According to ML-r²SCAN with HSE06 band edges, Rh_V in V3Ca5O12F (No. 2) (in the growth that favours it most) (remark: further charges may be stable) has a formation energy with Fermi level in mid gap of 2.39 eV.
At the ML-r²SCAN with HSE06 band edges level, Ga_Ge in AlYGeO5 (No. 156) (in the growth that favours it most) (remark: further charges may be stable) shows a formation energy with Fermi level in mid gap of 0.20 eV.
According to ML-r²SCAN+rVV10 with HSE06 band edges, Co_Cd in MnCdTe2 (No. 122) (in the growth that favours it most) (remark: further charges may be stable) has a formation energy with Fermi level in mid gap of 0.50 eV.
At the ML-r²SCAN with HSE06 band edges level, Ta_Mo in BaMo4O16P2 (No. 121) (in the growth that favours it most) (remark: further charges may be stable) shows a formation energy with Fermi level in mid gap of 1.35 eV.
According to ML-r²SCAN with HSE06 band edges, La_Sr in Ta2Bi2SrO9 (No. 36) (in the growth that favours it most) (remark: further charges may be stable) has a formation energy with Fermi level in mid gap of -1.04 eV.
At the ML-r²SCAN with HSE06 band edges level, Va_Nd in Nd3Si6N11 (No. 100) (in the growth that favours it most) (remark: further charges may be stable) shows a formation energy with Fermi level in mid gap of 4.09 eV.
At the ML model of the study of a defect (r²SCAN, against HSE06's band edges) level, interstitial Te in Ta3N5 (Cmcm) (remark: further charges may be stable) shows a defect's formation energy in mid-gap, under the growth that favours it of 3.91 eV.
At the ML model of the study of a defect (r²SCAN, against HSE06's band edges, with one trapped carrier's self-interaction removed) level, Co_Ni in NiMg6O8 (No. 225) (remark: further charges may be stable) shows a defect's formation energy in mid-gap, under the growth that favours it of 0.62 eV.
According to ML-r²SCAN with HSE06 band edges, F_O in LaCO (No. 12) (in the growth that favours it most) (remark: further charges may be stable) has a formation energy with Fermi level in mid gap of -1.25 eV.
At the ML model of the study of a defect (r²SCAN, against HSE06's band edges) level, H_i in Sn2Ca6O (No. 225) (remark: further charges may be stable) shows a defect's formation energy in mid-gap, under the growth that favours it of 0.32 eV.
According to an ML model of the study of a defect (r²SCAN, against HSE06's band edges), Cl_i in Sc2YLaO6 (No. 31) (remark: further charges may be stable) has a defect's formation energy in mid-gap, under the growth that favours it of 4.39 eV.
According to ML-r²SCAN with HSE06 band edges, K_Ca in Sc2La2CaO7 (No. 136) (in the growth that favours it most) (remark: further charges may be stable) has a formation energy with Fermi level in mid gap of -0.22 eV.
According to an ML model of the study of a defect (r²SCAN+rVV10, against HSE06's band edges, with one trapped carrier's self-interaction removed), Ta_Bi in Bi2SrO4 (No. 12) (remark: further charges may be stable) has a defect's formation energy in mid-gap, under the growth that favours it of 1.53 eV.
At the ML-r²SCAN with HSE06 band edges level, Zr_Nb in NbAlO4 (No. 12) (in the growth that favours it most) (remark: further charges may be stable) shows a formation energy with Fermi level in mid gap of 0.67 eV.
At the ML model of the study of a defect (r²SCAN, against HSE06's band edges, with one trapped carrier's self-interaction removed) level, Bi_O in WIn6O12 (No. 148) (remark: further charges may be stable) shows a defect's formation energy in mid-gap, under the growth that favours it of 1.82 eV.
At the ML-r²SCAN with HSE06 band edges level, Ca vacancy in CaCu2SnSe4 (Ima2) (in the growth that favours it most) (remark: further charges may be stable) shows a formation energy with Fermi level in mid gap of 0.84 eV.
According to an ML model of the study of a defect (r²SCAN, against HSE06's band edges), Ni on Bi's site in Bi2SeS2 (Pnma) (remark: further charges may be stable) has a defect's formation energy in mid-gap, under the growth that favours it of 1.26 eV.
According to an ML model of the study of a defect (r²SCAN+rVV10, against HSE06's band edges, with one trapped carrier's self-interaction removed), O_Cl in PdNa2Br2Cl2 (No. 64) (remark: further charges may be stable) has a defect's formation energy in mid-gap, under the growth that favours it of 2.31 eV.
At the ML-r²SCAN with HSE06 band edges level, U on Pb's site in Pb2UO5 (Pnma) (in the growth that favours it most) (remark: further charges may be stable) shows a formation energy with Fermi level in mid gap of 1.05 eV.
At the ML-r²SCAN+rVV10 with HSE06 band edges level, Va_S in Ga3InS5 (No. 4) (in the growth that favours it most) (remark: further charges may be stable) shows a formation energy with Fermi level in mid gap of 1.32 eV.
According to ML-r²SCAN with HSE06 band edges, Mg_Y in ThY2CaTe6 (No. 162) (in the growth that favours it most) (remark: further charges may be stable) has a formation energy with Fermi level in mid gap of 0.38 eV.
According to ML-r²SCAN with HSE06 band edges, F_i in ScLu3O6 (No. 148) (in the growth that favours it most) (remark: further charges may be stable) has a formation energy with Fermi level in mid gap of 0.25 eV.
At the ML model of the study of a defect (r²SCAN+rVV10, against HSE06's band edges) level, Fe_Al in Al3InP4 (No. 215) (remark: further charges may be stable) shows a defect's formation energy in mid-gap, under the growth that favours it of 1.45 eV.
According to an ML model of the study of a defect (r²SCAN, against HSE06's band edges), interstitial H in Mg4As2Te (I-4m2) (remark: further charges may be stable) has a defect's formation energy in mid-gap, under the growth that favours it of 1.53 eV.
At the ML-r²SCAN with HSE06 band edges level, Ca_Hf in Hf2MnCaSe6 (No. 1) (in the growth that favours it most) (remark: further charges may be stable) shows a formation energy with Fermi level in mid gap of 0.79 eV.
At the ML model of the study of a defect (r²SCAN, against HSE06's band edges, with one trapped carrier's self-interaction removed) level, Zr on Al's site in AlN (F-43m) (remark: further charges may be stable) shows a defect's formation energy in mid-gap, under the growth that favours it of 1.06 eV.
At the ML-r²SCAN with HSE06 band edges level, Ga_Zn in PtZnF6 (No. 148) (in the growth that favours it most) (remark: further charges may be stable) shows a formation energy with Fermi level in mid gap of 0.39 eV.
At the ML-r²SCAN with HSE06 band edges level, Sn_Cs in VCsOF4 (No. 62) (in the growth that favours it most) (remark: further charges may be stable) shows a formation energy with Fermi level in mid gap of 1.01 eV.
According to an ML model of the study of a defect (r²SCAN, against HSE06's band edges), P_i in SnGeO4 (No. 65) (remark: further charges may be stable) has a defect's formation energy in mid-gap, under the growth that favours it of 1.04 eV.
According to an ML model of the study of a defect (r²SCAN+rVV10, against HSE06's band edges), N_Se in ZnMgSe2 (No. 31) (remark: further charges may be stable) has a defect's formation energy in mid-gap, under the growth that favours it of 1.51 eV.
According to an ML model of the study of a defect (r²SCAN, against HSE06's band edges, with one trapped carrier's self-interaction removed), Mg_i in AlLu3O6 (No. 148) (remark: further charges may be stable) has a defect's formation energy in mid-gap, under the growth that favours it of 0.49 eV.
According to ML-r²SCAN with HSE06 band edges, O vacancy in Ag4Ta3NbO12 (R3) (in the growth that favours it most) (remark: further charges may be stable) has a formation energy with Fermi level in mid gap of 2.07 eV.